Machine-learning estimates, not calculations

compound	symmetry	case	method	remark	result
cubic Sc2O3	Ia-3	Ba(Sc)-Cl(O) associate	surrogate DFT-HSE06	-	E_bind (energy released on pairing) for (Ba(Sc)–Cl(O))^{2+} from Ba(Sc)^{+} + Cl(O)^{+} 0.53 eV
fluorite-type CaF2	-	interstitial Bi diffusion, charge state +5	surrogate DFT-HSE06	-	migration barrier 2.99 eV
diamond cubic Si	-	Be(Si)-Ni(i) associate	surrogate DFT-HSE06	-	E_bind (energy released on pairing) for (Be(Si)–Ni(i))^{2-} from Be(Si)^{2-} + Ni(i)^{0} 0.24 eV
h-BN	P63/mmc	C on N's site next to Hf on B's site	surrogate DFT-HSE06	shallow levels aren't counted	donor level (+/0) above Ev 0.81 eV
rutile SnO2	-	interstitial Cr diffusion, charge state +1	ML-estimated DFT-r2SCAN	-	migration barrier 0.43 eV
monoclinic InGaZnO4	P2/m	Be(Ga)-O(i) associate, alloy with ordered site occupancy	ML-estimated DFT-HSE06	-	E_bind (energy released on pairing) for EF at the CBM 0.1 eV
β-Ga2O3	-	diffusion of Ga-site Nb via Ga vacancies, charge state -1	ML-estimated DFT-r2SCAN	-	migration barrier 2.64 eV
wurtzite BeO	-	diffusion of Be-site In via Be vacancies, charge state -3	estimated DFT-r2SCAN	-	migration barrier 2.22 eV
monoclinic HfZrO4	Pc	As(O)-Ti(Hf) associate, alloy with ordered site occupancy	estimated DFT-HSE06	shallow levels aren't counted	double acceptor level (−/2−) above Ev 4.17 eV
low quartz (SiO2)	-	Cr(i)-O(i) associate	ML-DFT-HSE06	-	E_bind (energy released on pairing) for (Cr(i)–O(i))^{-} from Cr(i)^{+} + O(i)^{2-} 3.39 eV
diamond (C)	-	P(C)-H(i) associate	surrogate DFT-HSE06	-	E_bind (energy released on pairing) for (P(C)–H(i))^{+} from P(C)^{+} + H(i)^{0} -0.22 eV
rock-salt MgO	-	interstitial Pt diffusion, charge state 0	ML-predicted DFT-r2SCAN	-	migration barrier 0.87 eV
monoclinic HfO2	-	interstitial W diffusion, charge state +4	ML-predicted DFT-r2SCAN	-	migration barrier 2.8 eV
hexagonal La2O3	-	Al(La)-As(O) associate	estimated DFT-HSE06	-	E_bind (energy released on pairing) for (Al(La)–As(O))^{-} from Al(La)^{0} + As(O)^{-} 1.01 eV
3C-SiC	-	diffusion of C-site vanadium via C vacancies, charge state +1	estimated DFT-r2SCAN	-	migration barrier 5.57 eV
zinc-blende GaP	-	Sc(Ga)-Cu(i) associate	surrogate DFT-HSE06	shallow levels aren't counted	transition level (+/−) above Ev 1.9 eV